Task: estimate the ML-r²SCAN result for orthorhombic Rb2SeOF4 (Cmcm, orthorhombic).
Answer: electron density-of-states effective mass 5.2 mₑ

Task: estimate the ML-r²SCAN result for trigonal NiAlIO6 (P-31c, trigonal).
Answer: electron density-of-states effective mass 0.47 mₑ

Q: What does ML-r²SCAN give for tetragonal RbKHgO2 (I4mm, tetragonal)?
A: The electron density-of-states effective mass is 2.34 mₑ.

Q: What does ML-r2SCAN+U give for orthorhombic SrCu2Ge2O7 (Pnma, orthorhombic)?
A: The electron density-of-states effective mass is 9.8 mₑ.

Task: estimate the ML-r2SCAN+rVV10 result for trigonal Rb2AgRhBr6 (P-3m1, trigonal).
Answer: electron density-of-states effective mass 2.39 mₑ

Q: What does ML-r2SCAN+rVV10 give for monoclinic GaSSe (P2_1/c, monoclinic)?
A: The electron density-of-states effective mass is 1.25 mₑ.

Q: What does ML-r²SCAN give for cubic La3Bi5O12 (Ia-3d, cubic)?
A: The electron density-of-states effective mass is 2.18 mₑ.

Q: What does ML-r2SCAN+rVV10 give for triclinic Li14Ga2Sn3Te13 (P-1, triclinic)?
A: The electron density-of-states effective mass is 0.93 mₑ.

Q: What does ML-r2SCAN+rVV10 give for S13H24ClNO (P-1)?
A: The electron density-of-states effective mass is 3.3 mₑ.

Q: What does ML-r²SCAN give for hexagonal La3CoBS7 (P6_3, hexagonal)?
A: The electron density-of-states effective mass is 5.1 mₑ.

Task: estimate the ML-r2SCAN+U result for YBiNi2O6 (R3).
Answer: electron density-of-states effective mass 0.44 mₑ

Q: What does ML-r2SCAN+U give for triclinic Li3MnF6 (P1, triclinic)?
A: The electron density-of-states effective mass is 15.7 mₑ.

Task: estimate the ML-r2SCAN+rVV10 result for monoclinic Sn8H18N2PdSe2 (Pc, monoclinic).
Answer: electron density-of-states effective mass 2.36 mₑ

Task: estimate the ML-r²SCAN result for Rb2TlIrF6 (P21212).
Answer: electron density-of-states effective mass 2.7 mₑ

Q: What does ML-r²SCAN give for rhombohedral BaGeN2 (R-3c, rhombohedral)?
A: The electron density-of-states effective mass is 0.38 mₑ.

Q: What does ML-r2SCAN+rVV10 give for monoclinic C2H12Br4HgN6 (C2/c, monoclinic)?
A: The electron density-of-states effective mass is 0.97 mₑ.